Estimated by a model fitted to DFT

When cubic AuZn(110)/tetragonal CoPt(001) is calculated with ML-predicted r2SCAN+rVV10, the separation work is 3.87 J m-2.
We ran ML-predicted r2SCAN+rVV10 on P-3m1 Zr5Te6(10-11) on Fm-3m AcH2(110) and found that its separation work is 1.17 J m-2.
We ran ML-predicted r2SCAN+rVV10 on rhombohedral indium fluoride (10-14)/cubic yttrium oxide (110) and found that its separation work is 2.43 J m-2.
When cubic SrTl(111)/antifluorite sodium telluride (111) is calculated with ML-predicted r2SCAN+rVV10 (remark: this method failed a lab check: work of separation), the separation work is 0.47 J m-2.
We ran ML-predicted r2SCAN+rVV10 on orthorhombic Ge2ON2(110)/rhombohedral bismuth telluride (0001) and found that its separation work is 0.42 J m-2.
We ran ML-predicted r2SCAN+rVV10 on hexagonal PtSn(10-10)/tetragonal lanthanum oxytelluride (101) (remark: this method failed a lab check: work of separation) and found that its separation work is 0.8 J m-2.
When cubic YPt3(110)/CsCl-type HoHg(110) is calculated with ML-predicted r2SCAN+rVV10, the separation work is 3.75 J m-2.
When tetragonal tin(100)/tetragonal ditungsten boride (211) is calculated with ML-predicted r2SCAN+rVV10, the separation work is 2.67 J m-2.
When cubic HoTl(100)/tetragonal titanium aluminide (101) is calculated with ML-predicted r2SCAN+rVV10, the separation work is 2.75 J m-2.
When hexagonal Mo2GaC(0001)/bcc cesium(111) is calculated with ML-predicted r2SCAN+rVV10, the separation work is 0.81 J m-2.
We ran ML-predicted r2SCAN+rVV10 on fcc nickel(100)/β-W(110) and found that its separation work is 5.21 J m-2.
When tetragonal NbPd3(112)/rhombohedral cadmium chloride (0001) is calculated with ML-predicted r2SCAN+rVV10 (remark: this method failed a lab check: work of separation), the separation work is 0.54 J m-2.
When Pm-3m FeRh(110) on Im-3m Na(110) is calculated with ML-predicted r2SCAN+rVV10, the separation work is 1.37 J m-2.
When rhombohedral thallium antimony telluride (10-14)/cubic lead telluride (100) is calculated with ML-predicted r2SCAN+rVV10, the separation work is 0.72 J m-2.
When Fm-3m InTe(100) on R-3m PtCoO2(0001) is calculated with ML-predicted r2SCAN+rVV10, the separation work is 3.26 J m-2.
We ran ML-predicted r2SCAN+rVV10 on the calcium(111)–quartz-type germanium dioxide (0001) interface (remark: this method failed a lab check: a work of adhesion's change between two substrates) and found that its ideal work of separation (W_sep) is 1.67 J m-2.